Rough figures, taken from calculations and perturbed at random

[approximate HSE06 hybrid DFT] monoclinic HfO2 (P21/c), F on O's site next to a vacancy of Hf (remark: the host may rearrange around F_O–v_Hf(0); the host may rearrange around v_Hf(0)): E_bind for neutral defects (positive = bound) = 5.04 eV
[approximate HSE06 hybrid DFT] wurtzite AlN (P63mc), Mg on Al's site next to a vacancy of Al (remark: Mg_Al–v_Al(-4) may not be converged; Mg_Al–v_Al can rearrange into a lower defect; v_Al can rearrange into a lower defect): E_bind for Mg_Al′ + V_Al′′′ → (Mg_Al-V_Al)′′′′ (positive = bound) = -1.36 eV
[approximate HSE06 hybrid DFT] monoclinic ZrO2 (P21/c), vacancy of Zr next to interstitial H (remark: the host may rearrange around v_Zr–H_i(+1); the host may rearrange around v_Zr–H_i(0)): ε(+/0) − E_v = 1.46 eV